These notes report only estimates from a machine-learned model of what the named methods would give, not calculations or measurements. Some random noise has been added.

Note on the nearest-neighbour pair of an interstitial O atom and the Ta_i defect in SiGe, ordered as zinc blende (the real alloy is random): neutral binding energy (referenced to the two isolated neutral defects, positive if pairing is favoured) with estimated HSE06 is 0.5 eV.
The entry for one Zn atom in an interstitial position in the interfacial region of Gd5Si3/Si(111) (remark: an idealized interface) records the estimated r2SCAN solute segregation energy (energy with the dopant at its preferred interface site less that with it in the semiconductor) as -2.19 eV.
If estimated HSE06 is used for the centre in zinc-blende GaAs resulting from the capture of the Zr interstitial by the As vacancy, the resulting defect binding energy (pair and separate parts all uncharged, positive means bound) is about 2.9 eV.
For a system consisting of a single Ni interstitial and a single Si atom replacing Te in adjacent positions in the ZnTe (F-43m) lattice, the estimated HSE06 complex binding energy (sum of the two neutral formation energies minus that of the neutral pair) is 2.4 eV.
For a system consisting of the Cu/Si(001) heterointerface hosting one Fe atom in an interstitial position (remark: an idealized interface), the estimated r2SCAN segregation energy per dopant atom is -2.1 eV.
The estimated r2SCAN value of the relaxed work of separation (cost per unit area of detaching the film, with the impurity on the more favourable face) for Al2O3(0001) (corundum structure) coated with Ir(001), with 1.0e15 atoms/cm² of H at the boundary (remark: not checked against measurements) is about 0.4 J/m2.
Our estimated HSE06 estimate of the total binding energy for a monovacancy with one S and one Mg substituted in its first shell in Si (Fd-3m) (remark: all defects neutral) is 5.33 eV.
The estimated HSE06 binding energy (separated minus paired, all defects neutral) for one Ba atom in place of a host Sn atom and the Na_i defect in adjacent positions in the litharge-type SnO lattice is 0.9 eV.
Within the estimated HSE06 approximation, the neutral binding energy (referenced to the two isolated neutral defects, positive if pairing is favoured) for one Bi atom in place of a host Si atom and the Cd-on-Si substitution on neighbouring sites in silicon takes the value 1.7 eV.
